Learned estimates of DFT results:

Q: What does ML-r²SCAN give for an amorphous SiO2/HfO2 stack with an oxide layer whose cations are 75% magnesium and 25% gadolinium (remark: a learned potential made the glass; this method failed a lab check; the HfO2 is largely crystalline)?
A: The ΔVT is -0.375 V.

Q: What does ML-r²SCAN give for the ZrGe–AlGaAs2(001) interface?
A: The energy per unit interface area is 0.52 J/m2.

Task: estimate the ML-r²SCAN result for amorphous Si55Ti45 oxide (remark: a learned potential made the glass).
Answer: estimated electronic gap counting tail states 3.25 eV

Q: What does ML-PBEsol give for tetragonal RbY2Hf9N12 (No. 115)?
A: The electron-phonon resistivity at 300 K is 20.5 micro-ohm cm.

Q: What does ML-HSE06 give for the (001) surface of orthorhombic La3GaOSe5 (No. 62) (from the bulk band edges)?
A: The E_vac − E_VBM is 6.32 eV.

Task: estimate the ML-r²SCAN result for the (010) surface of orthorhombic ZnNa2SiS4 (No. 23).
Answer: E_vac − E_VBM 6.00 eV

Task: estimate the ML-HSE06 + spin-orbit coupling result for Si0.0625Ge0.9375/Al0.4375Ga0.5625As on GaAs(001) (remark: this method failed a lab check).
Answer: conduction-band offset (Al0.4375Ga0.5625As minus Si0.0625Ge0.9375) 0.29 eV

Task: estimate the ML-r²SCAN+D3 result for a-As11Te89 (remark: a learned potential made the glass).
Answer: estimated bandgap without tail states 0.85 eV

Q: What does ML-HSE06 + spin-orbit coupling give for InP/In0.3125Al0.6875As0.75P0.25 on InP(001) (remark: this method failed a lab check)?
A: The conduction-band offset (In0.3125Al0.6875As0.75P0.25 minus InP) is 0.48 eV.

Q: What does ML-r²SCAN+rVV10 give for amorphous Si68Zr23Co5Sc4 oxide (remark: a learned potential made the glass)?
A: The gravimetric density is 3.02 g/cc.

Task: estimate the ML-r²SCAN result for trigonal Ti3MnSnRu3 (No. 156).
Answer: formation energy -0.55 eV atom⁻¹

Task: estimate the ML-r²SCAN+rVV10 result for tetragonal Na2LiBN2 (No. 111).
Answer: formation energy -0.72 eV atom⁻¹

Q: What does ML-r²SCAN+D3 give for amorphous Ge23Sb22Se55 (remark: a learned potential made the glass)?
A: The estimated bandgap without tail states is 1.45 eV.

Q: What does ML-r²SCAN give for the (0001) surface of rhombohedral K24CuAu7O16 (No. 166)?
A: The surface formation energy is 0.34 J/m2.

Task: estimate the ML model of a dielectric-dependent hybrid + spin-orbit coupling result for LaGa0.25Sc0.75O3/Sr0.5Pb0.5ZrO3 on BaSnO3(001) (remark: this method failed a lab check).
Answer: conduction-band offset (Sr0.5Pb0.5ZrO3 minus LaGa0.25Sc0.75O3) -1.07 eV

Task: estimate the ML-r²SCAN+U result for triclinic Li2Hf4Ni3O15 (No. 2) (remark: without LO-TO splitting).
Answer: top zone-centre optical mode 805 cm-1